Surrogate-model predictions

hexagonal SrPd<sub>5</sub>(11-21)/cubic Ta(111) interface by ML-estimated r²SCAN+rVV10 → work of separation 4.27 J/m²
orthorhombic Y<sub>4</sub>C<sub>5</sub>(100)/orthorhombic CuTe(001) interface by ML-estimated r²SCAN+rVV10 → work of separation 1.18 J/m²
cubic HoRh(111)/hexagonal Ru(0001) interface by ML-estimated r²SCAN+rVV10 → work of separation 3.77 J/m²
orthorhombic NiSi(011)/cubic Mo(100) interface by ML-estimated r²SCAN+rVV10 → work of separation 4.54 J/m²
cubic AlAs(110)/orthorhombic CaZrO<sub>3</sub>(100) interface by ML-estimated r²SCAN+rVV10 → work of separation 1.95 J/m²
cubic ScRh<sub>3</sub>(100)/tetragonal NbP(001) interface by ML-estimated r²SCAN+rVV10 → work of separation 5.03 J/m²
hexagonal Mg(10-11)/tetragonal Ba<sub>3</sub>SiO<sub>5</sub>(112) interface by ML-estimated r²SCAN+rVV10 (remark: this method failed a lab check: work of separation) → work of separation 0.45 J/m²
Al<sub>3</sub>Sc(111)/quartz-type SiO<sub>2</sub>(0001) stack by ML-estimated r²SCAN+rVV10 (remark: this method failed a lab check: a work of adhesion's change between two substrates) → work of separation 0.3 J/m²
cubic Ag(111)/cubic InTe(111) interface by ML-estimated r²SCAN+rVV10 → work of separation 1.3 J/m²
hexagonal Os(10-11)/cubic ScPd<sub>3</sub>(100) interface by ML-estimated r²SCAN+rVV10 → work of separation 4.55 J/m²
tetragonal Nb<sub>5</sub>Si<sub>3</sub>(110)/monoclinic ZrS<sub>3</sub>(001) interface by ML-estimated r²SCAN+rVV10 (remark: this method failed a lab check: work of separation) → work of separation 3.11 J/m²
tetragonal MoB(001)/tetragonal BaS<sub>3</sub>(001) interface by ML-estimated r²SCAN+rVV10 (remark: this method failed a lab check: work of separation) → work of separation 1.48 J/m²
cubic YIr<sub>2</sub>(100)/tetragonal Cu<sub>2</sub>ZnSnS<sub>4</sub>(100) interface by ML-estimated r²SCAN+rVV10 (remark: this method failed a lab check: work of separation) → work of separation 2.74 J/m²
trigonal InSiTe<sub>3</sub>(0001)/trigonal Li<sub>2</sub>CeP<sub>2</sub>(0001) interface by ML-estimated r²SCAN+rVV10 → work of separation 0.51 J/m²
Ru(0001)/Sc-terminated ScB<sub>2</sub>(11−21) stack by ML-estimated r²SCAN+rVV10 (remark: this method has passed no lab check, and failed one on pairs that react) → work of separation 3.22 J/m²
cubic Ag(110)/tetragonal Ta<sub>5</sub>Si<sub>3</sub>(110) interface by ML-estimated r²SCAN+rVV10 → work of separation 2.87 J/m²
cubic ThRh<sub>3</sub>(100)/cubic SrS(100) interface by ML-estimated r²SCAN+rVV10 (remark: this method failed a lab check: work of separation) → work of separation 1.7 J/m²
P63/mmc Ta4AlC3(0001) on Fm-3m ZrB12(100) by ML-estimated r²SCAN+rVV10 → work of separation 4.74 J/m²
hexagonal Ni<sub>3</sub>N(0001)/cubic MgPd(111) interface by ML-estimated r²SCAN+rVV10 → work of separation 3.37 J/m²
tetragonal WSi<sub>2</sub>(001)/cubic VN(100) interface by ML-estimated r²SCAN+rVV10 → work of separation 2.02 J/m²
hexagonal Ru(10-10)/hexagonal NbSe<sub>2</sub>(0001) interface by ML-estimated r²SCAN+rVV10 → work of separation 2.17 J/m²
hexagonal Ti<sub>2</sub>GaC(0001)/hexagonal MgB<sub>2</sub>(10-10) interface by ML-estimated r²SCAN+rVV10 → work of separation 5.69 J/m²
cubic CoS<sub>2</sub>(100)/orthorhombic Bi<sub>2</sub>GeO<sub>5</sub>(110) interface by ML-estimated r²SCAN+rVV10 (remark: this method failed a lab check: work of separation) → work of separation 0.45 J/m²
Cmcm TlI(010) on P21/m TiS3(001) by ML-estimated r²SCAN+rVV10 → work of separation 0.31 J/m²